Estimates, from a fitted model

Columns: ML-estimated highest zone-centre phonon frequency [cm⁻¹]; ML-estimated bulk modulus B [gigapascals]; ML-estimated Debye temperature [K]
Rb$_{0.96}$Cs$_{0.04}$Br, 93.9, 14, 130
BaNiSbBr, 210, 40, 190
BiMgO$_3$ [P6$_3$cm], 626, 120, 390
RbVH4O [P21/c], 2229, 18, 270
CeCu2O5, 683, 130, 400
KNa$_2$CoO$_3$, 706, 48, 330
YbNiB$_3$O$_7$, 1192, 200, 660
TbCs$_5$Co$_2$N$_{12}$O$_{24}$, 1488, 32, 240
Sr$_2$Tl$_2$SnCl$_{10}$, 290, 21, 160
Rb$_6$Sm$_{21}$O$_{34}$Cl, 618, 100, 340
Pd$_{0.75}$Pt$_{0.25}$Br$_4$, 278, 15, 130
Cs$_{0.94}$Rb$_{0.06}$In$_{0.9}$Cl$_3$, 280, 20, 160
BeAl$_{1.9917}$Cr$_{0.0067}$V$_{0.0015}$Nb$_{0.0001}$O$_4$, 896, 240, 1000
Cs2PdBr4, 240, 11, 110
Sr$_2$ErTaO$_6$, 812, 150, 430
Mn4NbC4, 745, 230, 650
Eu$_{0.8}$Pr$_{0.2}$O$_{0.96}$, 294, 100, 330
AsVO4, 954, 59, 440
Si$_3$Ag$_6$BiF$_{21}$, 771, 44, 220
BaCu$_3$O$_{12}$Ti$_4$, 743, 180, 550
CNF, 2383, 5.9, 190
Co$_{0.24}$Al$_{2.76}$O$_4$, 848, 220, 900
ErP6Se8, 493, 26, 200
Ba$_3$Re$_3$W$_2$O$_{15}$, 912, 90, 310